crystal	space group	system	method	remark	result
Sc25GaO39	I41	vacant Sc site (Va(Sc)), in the growth that favours it most	ML-r2SCAN with HSE06 band edges	further charges may be stable	formation energy (E_F = E_g/2) 1.90 eV
trigonal Te(10-10) deposited on tetragonal BaTiO3(100)	-	-	ML-r2SCAN+rVV10 with HSE06 band edges	-	valence band discontinuity ΔE_v (positive if higher in Te) 2.47 eV
cubic Ag2MoO4(110) deposited on orthorhombic CsS(011)	-	-	ML-r2SCAN+rVV10 with HSE06 band edges	-	valence band discontinuity ΔE_v (positive if higher in Ag2MoO4) -1.16 eV
Ba(OH)Br·2H2O	P4/nmm	-	ML-r2SCAN+rVV10	-	average electron effective mass 0.43 mₑ